# Estimates from a network trained on simulations (not first-principles results)

Task: estimate the ML-r²SCAN result for Si₂B₁₁P (Cmc2₁, #36) (temperature: 300 K).
Answer: thermal diffusivity of the lattice 36.2 mm²/s

Q: What does ML-r²SCAN give for HgZn₃Te₄ (mercury zinc telluride) (P-43m, #215) (temperature: 300 K)?
A: The thermal diffusivity of the lattice is 2.22 mm²/s.

Q: What does ML-r²SCAN give for TiCoCuGe (F-43m) (at 300 K)?
A: The thermal diffusivity of the lattice is 1.98 mm²/s.

Q: What does ML-r2SCAN+U give for Cd2Al3CrO8 (R-3m) (at 300 K)?
A: The thermal diffusivity of the lattice is 5.9 mm²/s.

Task: estimate the ML-r²SCAN result for NaSr3Gd(PO4)3H (P-3) (at 300 K).
Answer: thermal diffusivity of the lattice 0.63 mm²/s

Task: estimate the ML-r²SCAN result for BeZrSiO₅ (P2₁/c, #14) (temperature: 300 K).
Answer: thermal diffusivity of the lattice 4.1 mm²/s

Q: What does ML-r2SCAN+U give for CuAlGaO₄ (copper aluminum gallium oxide) (Imma, #74) (temperature: 300 K)?
A: The thermal diffusivity of the lattice is 6.1 mm²/s.

Q: What does ML-r²SCAN give for Na2HfS3 (C2/m) (at 300 K)?
A: The thermal diffusivity of the lattice is 1.16 mm²/s.

Task: estimate the ML-r2SCAN+rVV10 result for RbHoO₂ (rubidium holmium oxide) (R-3m, #166) (temperature: 300 K).
Answer: thermal diffusivity of the lattice 4.1 mm²/s

Q: What does ML-r²SCAN give for TlV₃O₉ (thallium vanadium oxide) (C2/c, #15) (temperature: 300 K)?
A: The thermal diffusivity of the lattice is 0.64 mm²/s.

Q: What does ML-r²SCAN give for ZnSbAsO₆ (P-31c, #163) (temperature: 300 K)?
A: The thermal diffusivity of the lattice is 2.55 mm²/s.

Task: estimate the ML-r²SCAN result for CsRhSeS₄ (Imma, #74) (temperature: 300 K).
Answer: thermal diffusivity of the lattice 1.46 mm²/s

Task: estimate the ML-r2SCAN+U result for Rb₅V₃O₁₀ (rubidium vanadium oxide) (P4₁2₁2, #92) (temperature: 300 K).
Answer: thermal diffusivity of the lattice 0.303 mm²/s

Task: estimate the ML-r²SCAN result for AgBiS₂O₈ (I-4, #82) (temperature: 300 K).
Answer: thermal diffusivity of the lattice 0.47 mm²/s

Q: What does ML-r²SCAN give for Si₂O(PO₄)₂ (Cmce, #64) (temperature: 300 K)?
A: The thermal diffusivity of the lattice is 3.25 mm²/s.

Task: estimate the ML-r²SCAN result for Mg₄Te₃S (P-43m, #215) (temperature: 300 K).
Answer: thermal diffusivity of the lattice 6.7 mm²/s

Q: What does ML-r²SCAN give for La2O3 (Ia-3) (at 300 K)?
A: The thermal diffusivity of the lattice is 3.42 mm²/s.

Task: estimate the ML-r2SCAN+rVV10 result for Ba2MgAsP (C2/m) (at 300 K).
Answer: thermal diffusivity of the lattice 1.57 mm²/s

Q: What does ML-r²SCAN give for SrPa₂O₆ (strontium protactinium oxide) (P4/mmm, #123) (temperature: 300 K)?
A: The thermal diffusivity of the lattice is 3.03 mm²/s.

Q: What does ML-r²SCAN give for K₃Sr₂AgSb₁₀O₂₁ (P3m1, #156) (temperature: 300 K)?
A: The thermal diffusivity of the lattice is 0.42 mm²/s.

Task: estimate the ML-r2SCAN+rVV10 result for K₂BeCrS₄ (potassium beryllium chromium sulfide) (Fddd, #70) (temperature: 300 K).
Answer: thermal diffusivity of the lattice 0.80 mm²/s

Q: What does ML-r2SCAN+U give for Cs₃NaPu₃CoNi₂O₁₈ (P-31m, #162) (temperature: 300 K)?
A: The thermal diffusivity of the lattice is 1.07 mm²/s.

Q: What does ML-r²SCAN give for Y2(SO4)3 (Pbcn) (at 300 K)?
A: The thermal diffusivity of the lattice is 0.47 mm²/s.

Q: What does ML-r²SCAN give for Ba₄Ra₆Nb₁₀O₃₅ (barium radium niobium oxide) (I4/m, #87) (temperature: 300 K)?
A: The thermal diffusivity of the lattice is 0.83 mm²/s.

Q: What does ML-r²SCAN give for iodide sodalite (Na₄Al₃Si₃O₁₂I) (temperature: 300 K)?
A: The thermal diffusivity of the lattice is 1.45 mm²/s.

Task: estimate the ML-r2SCAN+U result for H₈MnO₆ (P6₃cm, #185) (temperature: 300 K).
Answer: thermal diffusivity of the lattice 1.79 mm²/s

Task: estimate the ML-r2SCAN+U result for LiAlMo₃Ir₂O₁₀ (Pnna, #52) (temperature: 300 K).
Answer: thermal diffusivity of the lattice 6.4 mm²/s

Q: What does ML-r2SCAN+rVV10 give for TiNI (Pmmn, #59) (temperature: 300 K)?
A: The thermal diffusivity of the lattice is 5.9 mm²/s.

Task: estimate the ML-r²SCAN result for Li3GaF6 (P21/c) (at 300 K).
Answer: thermal diffusivity of the lattice 0.65 mm²/s

Q: What does ML-r²SCAN give for Y₂OsO₄S (Pbcm, #57) (temperature: 300 K)?
A: The thermal diffusivity of the lattice is 2.03 mm²/s.

Task: estimate the ML-r²SCAN result for Zn₂SeO (P-4m2, #115) (temperature: 300 K).
Answer: thermal diffusivity of the lattice 6.3 mm²/s

Task: estimate the ML-r2SCAN+rVV10 result for Au₃NbTe₄ (gold niobium telluride) (P-43m, #215) (temperature: 300 K).
Answer: thermal diffusivity of the lattice 1.79 mm²/s